LuNiSb(110) grown on Na2Se(110), lattice match 2 was studied in ML-r2SCAN+rVV10 with HSE06 band edges, where its valence offset (film less substrate) equals 2.83 eV.

P63mc AlN(10-10) on Fm-3m NaCl(110), fit 2 was studied in ML-r2SCAN+rVV10 with HSE06 band edges, where its valence offset (film less substrate) equals 1.95 eV.